Surrogate-model predictions for real and hypothetical materials (not simulated directly).

Calculations on Al$_{5}$Ag$_{2}$Y [#71] with ML-r²SCAN yield a resistivity at 300 K of 15.2 μΩ cm. Calculations on Nb$_{2}$YSe$_{4}$ [#12] with ML-PBEsol yield a resistivity at 300 K of 135 μΩ cm. With ML-r²SCAN, we obtain for Ga$_{2}$Co$_{4}$FeV [#123] a resistivity at 300 K of 31.4 μΩ cm. Calculations on In$_{4}$CdCu [#124] with ML-r²SCAN yield a resistivity at 300 K of 12.6 μΩ cm. With ML-r²SCAN, we obtain for Os$_{2}$Nb$_{2}$Ge [#166] a resistivity at 300 K of 30.3 μΩ cm. Calculations on ErNi6Si4 [P-6m2] with ML-r²SCAN yield a resistivity at 300 K of 27.4 μΩ cm. With ML-r²SCAN, we obtain for Y$_{6}$Ge$_{4}$TeSe [#82] a resistivity at 300 K of 82 μΩ cm. With ML-r²SCAN, we obtain for Cu$_{10}$Ge$_{3}$ [#173] a resistivity at 300 K of 15.1 μΩ cm. Calculations on Ba2AgIn3Ge4 [P-4m2] with ML-r²SCAN yield a resistivity at 300 K of 36.6 μΩ cm. Calculations on IrNbTe$_{5}$ [#63] with ML-PBEsol + SOC yield a resistivity at 300 K of 68 μΩ cm. With ML-r²SCAN, we obtain for IrOsSc$_{2}$ [#225] a resistivity at 300 K of 3.58 μΩ cm. Calculations on Pb$_{2}$Tl$_{2}$Au$_{3}$ [#199] with ML-r²SCAN yield a resistivity at 300 K of 39.3 μΩ cm. With ML-r²SCAN, we obtain for ScOZnCr$_{3}$Al$_{10}$ [#115] a resistivity at 300 K of 42.4 μΩ cm. With ML-r²SCAN, we obtain for Hf$_{3}$YSiN$_{3}$ [#26] a resistivity at 300 K of 39.3 μΩ cm. With ML-PBEsol, we obtain for VSn2Ga [P4/mmm] a resistivity at 300 K of 44.5 μΩ cm. With ML-r²SCAN, we obtain for Pd$_{2}$Ni$_{6}$Ho$_{3}$ [#229] a resistivity at 300 K of 43.1 μΩ cm. Calculations on Ni$_{3}$Ge [#221] with ML-r²SCAN yield a resistivity at 300 K of 38.6 μΩ cm. With ML-r²SCAN, we obtain for Ni$_{4}$YP$_{12}$ [#204] a resistivity at 300 K of 81 μΩ cm. With ML-PBEsol + SOC, we obtain for TaFe3 [Fm-3m] a resistivity at 300 K of 17.9 μΩ cm. Calculations on Fe$_{15}$Hf$_{3}$Si$_{2}$As$_{20}$ [#25] with ML-r²SCAN yield a resistivity at 300 K of 106 μΩ cm. With ML-PBEsol, we obtain for FePd7 [Fm-3m] a resistivity at 300 K of 6.8 μΩ cm. Calculations on Mg$_{2}$Yb [#194] with ML-PBEsol + SOC yield a resistivity at 300 K of 16.4 μΩ cm. With ML-r²SCAN, we obtain for Ti$_{5}$GaS$_{8}$ [#111] a resistivity at 300 K of 133 μΩ cm. With ML-PBEsol, we obtain for Sn$_{2}$AuBa [#63] a resistivity at 300 K of 32.1 μΩ cm.